Estimated by a model fitted to DFT

2H-MoS2, complex formed by Ni on the Mo site and a Mo-site vacancy
functional: ML-estimated HSE06
complex binding energy for neutral defects (> 0 is attractive): 1.01 eV

HfO2 in Pca21, complex formed by Lu on the Hf site and an O-site vacancy
functional: ML-HSE06
remark: shallow levels aren't counted
trap level E_t − E_v (1−/3−): 5.5 eV

GaN, diffusion of interstitial Fe, triply positive
functional: ML-predicted HSE06
migration barrier: 1.59 eV

CdTe, complex formed by Br on the Te site and a Cl interstitial
functional: estimated HSE06
remark: shallow levels aren't counted
trap level E_t − E_v (2+/0): 0.23 eV

Ge, complex formed by substitutional Bi and a vacancy
functional: estimated HSE06
remark: shallow levels aren't counted
trap depth E_c − E_t (1−/2−): 0.33 eV

α-BeO, complex formed by Ta on the Be site and a K interstitial
functional: surrogate HSE06
complex binding energy for Ta_Be^2+ + K_i^1+ -> (Ta_Be-K_i)^3+ (> 0 is attractive): -1.15 eV

HfZrO4 in Pc, B on Hf's site next to N on O's site, an ordered alloy
functional: ML-predicted HSE06
remark: shallow levels aren't counted
trap depth E_c − E_t (3+/2+): 3.58 eV

h-BN in P63/mmc, Re on B's site next to interstitial Li
functional: ML-estimated HSE06
complex binding energy for Fermi energy at mid-gap (> 0 is attractive): 0.59 eV